Approximate values from a learned model for materials that may not exist (not simulated directly).

Crystal  Symmetry  Functional  Result
Cs2RbAlSb2  Ibam  ML-r2SCAN+rVV10  valence-band hole effective mass 1.11 m0
Ag2SmGaO4  P2/m  ML-r2SCAN, averaged at 300 K, over all directions  mean hole effective mass m_h* 1.41 m0
Hg2F5  P-1, no. 2  ML-r2SCAN meta-GGA  valence-band hole effective mass 5.0 m0
C4H6BF4LiO2  P2_12_12_1, no. 19  ML-r2SCAN+rVV10, averaged at 300 K  mean hole effective mass m_h* 18.3 m0
SrNdCuS3  Pnma, no. 62  ML-r2SCAN meta-GGA  valence-band hole effective mass 1.47 m0
CaBi2SiO6  C2/c, no. 15  ML-r2SCAN meta-GGA  valence-band hole effective mass 3.13 m0
columbite CaNb2O6  -  ML-r2SCAN+U  valence-band hole effective mass 4.2 m0
K4Co2BO6  C2/c, no. 15  ML-r2SCAN+U  valence-band hole effective mass 15.5 m0